These notes report only estimates from a machine-learned model of what the named methods would give, not calculations or measurements. Some random noise has been added.

We report the ML-r2SCAN interfacial dopant segregation energy for V on Si(110) with an extra Ni atom between lattice sites at the interface (remark: an idealized interface) as -1.79 eV.
Note that the ML-r2SCAN+rVV10 relaxed separation work for CuPd(110) bonded to rutile-type MgF2(101) with 3.9e14 N atoms per square centimetre in between (remark: this method failed a lab check: a work of adhesion's change between two substrates) is about 0.48 J/m².
For reference, the ML-r2SCAN relaxed adhesion energy (work per area to split the interface, minimized over which surface keeps the impurity) for K(110) on calcium hexaboride-type LaB6(111) with P impurities at 1.1e15 cm⁻² between them (remark: not checked against measurements) is 1.0 J/m2.
Result for a complex of one Be atom in place of a host Ge atom and Sn at a site normally held by Si at nearest-neighbour separation in SiGe, ML-HSE06 level, neutral-pair binding energy (positive when the pair is more stable than its separate neutral parts): 0.3 eV.
If ML-HSE06 is used for the In4V cluster in Ge after capturing a single O interstitial, the resulting interstitial detachment energy (cost of moving the added interstitial far from the cluster, all species neutral) is about 2.4 eV.
For a single Sn atom replacing Si placed at the V3Si-on-Si(110) interface (remark: an idealized interface), the ML-r2SCAN bulk-to-interface segregation energy is -0.3 eV.
The ML-HSE06 data give the binding energy (separated minus paired, all defects neutral) for interstitial Pt and the Zn_i defect in adjacent positions in the rock-salt MgO lattice as 2.7 eV.
Method: ML-r2SCAN+rVV10; property: relaxed work of separation (impurity left on the energetically preferred surface); structure: the Ir(111)/baddeleyite-type HfO2(111) boundary decorated with O at 0.73 monolayer coverage (remark: this method failed a lab check: a work of adhesion's change between two substrates); value: about 0.5 J/m².
For the nearest-neighbour pair of an extra Mo atom between lattice sites and the P_Ge substitutional defect in germanium, the pair binding strength (energy by which the neutral pair lies below its separate neutral constituents) expected from ML-HSE06 is 1.08 eV.
ML-r2SCAN+rVV10 work of separation (relaxed separated slabs minus the joined interface, per unit area, with the impurity on its preferred side) for Au(111) deposited over S at 1.8 atoms per nm² on Mo-ended rhombohedral MoB2-type MoB2(0001) (remark: this method has passed no lab check, and failed one on pairs that react): 3.1 J/m2.
Applied to CaO(110) (rock salt structure) covered first with 0.20 ML of C and then with Pd(111) (remark: this method failed a lab check: a work of adhesion's change between two substrates), ML-r2SCAN+rVV10 gives the impurity-modified work of separation as 2.2 J/m2.
In the case of the Cd-on-Ge substitution with a single Sn atom replacing Ge as its nearest neighbour in SiGe (F-43m), the binding energy (separated minus paired, all defects neutral) from ML-HSE06 is about 0.28 eV.
What does ML-r2SCAN give for the segregation energy (negative when the best interface site is more stable than a site inside the semiconductor) of interstitial Pt at an interface site in the Eu/Si(001) stack (remark: an idealized interface)? -7.1 eV.
The table lists the ML-r2SCAN bulk-to-interface segregation energy for one Cu atom in an interstitial position sitting between the Y3Si5 film and the SiGe(001) surface (remark: an idealized interface) as about -2.51 eV.
With ML-HSE06, the binding energy (cost of moving the two defects far apart, all species neutral) for interstitial Hf directly beside a single H atom replacing As in AlAs (F-43m) is about 2.0 eV.
In the case of a single La atom replacing Ge next to a vacancy on the O sublattice in quartz-type GeO2 (remark: all defects neutral), the defect-pair binding energy from ML-HSE06 is about 4.0 eV.
For reference, the ML-r2SCAN segregation energy for a single W interstitial at the interface of Ni3Ge (Cu3Au type) on Ge(110) (remark: an idealized interface) is -3.2 eV.
